Ca₂Pt₃GaSn₄ (space group P4̄m2, tetragonal) by ML-DFT-r2SCAN => estimated band gap 0.00 eV
InSe (space group R3m), Sn on Se's site, in the growth that favours it most by ML-r2SCAN+rVV10 with HSE06 band edges (remark: further charges may be stable) => formation energy with Fermi level in mid gap 1.73 eV